Values estimated by a neural network for real and hypothetical materials (not calculations)

| compound | space group | functional | result |
|---|---|---|---|
| AcPd3Sn (121) surface | Imma | ML-DFT-r2SCAN | surface energy 1.00 J/m2 |
| TmCrO3 | Pnma | ML-DFT-HSE06 | electronic permittivity 4.58 |